Compound	Symmetry	Functional	Integrated IR intensity (strongest peak) [km/mol]
Ca$_{5}$SSe$_{4}$	P3m1	ML-r2SCAN+rVV10 and r2SCAN	1114
Ta$_{2}$FeMn$_{2}$O$_{8}$	C2/c	ML-r2SCAN+U and HSE06	1671
PtCeBa$_{2}$O$_{6}$	Fm$\bar{3}$m	ML-r2SCAN	6085
HNiFeF$_{6}$	P$\bar{3}$1c	ML-r2SCAN+U and HSE06	2508
K2CS3	C2/c	ML-r2SCAN+rVV10 and r2SCAN	835
Pd$_{2}$NbTiN$_{2}$F$_{12}$	P$\bar{3}$m1	ML-r2SCAN and HSE06	3433
MoSrSe$_{3}$	C222$_{1}$	ML-r2SCAN+U and HSE06	239
RbCoScCl6	C2	ML-r2SCAN+U and HSE06	440